Estimates, from a fitted model

ML-estimated lattice parameter c [nm]
Zr1.89Nb0.11Al0.5Sn0.5C (P63/mmc): 1.745
Ca1 Cu2 Sb2 (#139): 1.112
Pt5 Yb1 (#191): 0.4000
Al1 Co1 Dy3 O7 (#173): 0.758
CoP1.4Nb0.6O6 (P42/mnm): 0.940
Mo0.6Nb0.4Te2 (#160): 1.890
BaSn3As (I4mm): 1.107
PdNdO2I (I4/mmm): 1.392
I9 K3 Ti2 (#194): 1.288
Sb1 Sr1 (#142): 0.899
Cu1 Nd1 P2 (#129): 1.037
Co0.78Fe0.22Sn (#191): 0.582
Al9 Co1 Mg3 Si5 (#189): 0.673
Ti0.93Ge0.07O2 (#136): 0.4999
Pb2Sc1.07Nb0.93O6 (#160): 1.047
LiMnSb (P4/nmm): 0.659
Fe1 In5 La1 (#123): 0.817
Ce1 Ge2 Pt2 (#139): 1.077
Ag9 Mg3 P7 Sr2 (#174): 0.524
Mg3 O4 Sr1 (#190): 0.738
Ce1 F1 Si1 (#109): 0.957
Al1 Ca2 Cu1 O5 (#123): 0.865
B1 F6 Tl1 (#92): 1.108
Br4 H8 Si5 (#82): 0.813